cubic yttrium oxide (110) covered by tetragonal germanium dioxide (110) | ML-r²SCAN+rVV10 with HSE06 band edges | conduction band step from Y2O3 to GeO2 -2.47 eV
NbCo4Cu in F-43m | ML-r2SCAN | absorption cross section per unit volume of a small sphere in water from 400 to 700 nm 11.4 μm²/μm³
CuGe16F31 in P2_1/m, no. 11 | ML-r²SCAN+D4 | predicted direct band gap 2.16 eV
MgZr4Sn5 in P4/mmm, no. 123 | ML-r2SCAN | single-crystal elastic constant C13 62 GPa
Ba3IrTe5 in C2/m | ML-r2SCAN | volumetric mass density 6.20 g/cc
HfU7Ru8Pb8Cl48 in C2/m, no. 12 | ML-r²SCAN+rVV10 | volume per atom 27.1 A^3/atom
Ga2Co2Sn in P4/mbm, no. 127 | ML-r2SCAN | bulk modulus B 130 GPa
GaIrPt in Imm2, no. 44 | ML-r2SCAN | CIELAB lightness L* 81.5